Predictions of a model fitted to DFT (not simulated directly):

With ML-DFT (r2SCAN), we obtain for Ba4Na2O10 [C2/m, no. 12] an estimated VBM–CBM gap of 2.8 eV. With ML-r2SCAN+rVV10 with HSE06 band edges, we obtain for monolayer Sb2Te3 on TiTe2 (remark: this method failed a lab check) an n-type SBH of 0.4 eV. With ML-r2SCAN+rVV10, we obtain for the Bi(0001)–BeAl2O4(100) interface (remark: this method failed a lab check) a work of separation of 0.6 J/m^2. Calculations on CaGd2HfKO8Sc [P-42_1m, no. 113] with ML-PBEsol+U yield a high-frequency dielectric constant of 4.1. Calculations on amorphous Ge43Sb39S18 with an ML model of a learned potential yield a mass per unit volume of 5.1 g/cm^3. Calculations on dilute-limit Rh incorporation in Mn [P4_132, no. 213] with ML-DFT (r2SCAN) yield a solution energy referenced to the solute's elemental chemical potential of -1.0 eV. With ML-r2SCAN with HSE06 band edges, we obtain for Na on N-terminated diamond(110) (remark: this method failed a lab check) an n-type SBH of 1.8 eV. Calculations on the Ag(001)–Si-terminated La2SiO5(010) interface with ML-r2SCAN+rVV10 with HSE06 band edges yield an n-type SBH of 2.3 eV. With an ML model of a learned potential, we obtain for amorphous Ge41Te59 a mass per unit volume of 5.4 g/cm^3. Calculations on BiCaZr [P4/nmm, no. 129] with ML-DFT (r2SCAN) yield a K0 of 56 GPa. With ML-r2SCAN+rVV10, we obtain for Y6Zr4Bi5Pd10 [Pmc21] an estimated VBM–CBM gap of 0.0 eV. Calculations on W0.85Bi0.15O2.775 glass with ML-DFT (r2SCAN) (remark: a learned potential made the glass) yield a static relative permittivity εr of 13. Calculations on La3P2Sb8Y9 [Immm, no. 71] with ML-hybrid DFT (HSE06) yield an estimated VBM–CBM gap of 0.0 eV. Calculations on TiWBC [Cmcm] with ML-DFT (r2SCAN) yield a formation energy per atom of -0.7 eV atom⁻¹. Calculations on Ba4GaI3 [C2/m, no. 12] with ML-r2SCAN+rVV10 yield a formation energy per atom of -1.4 eV atom⁻¹. With ML-DFT (r2SCAN), we obtain for AlTe [R-3m] an effective mass of holes of 0.4 m₀.